Surrogate-model predictions

At the ML-r2SCAN+rVV10 level, the CsCl-type VTc(110)/cubic InP(110) interface (remark: this method failed a lab check: work of separation) shows a work of separation W_sep of 2.97 J/m^2. According to ML-r2SCAN+rVV10, the CoAl(110)–SiO₂(111) (α-cristobalite type) interface (remark: this method failed a lab check: a work of adhesion's change between two substrates) has a work of separation W_sep of 1 J/m^2.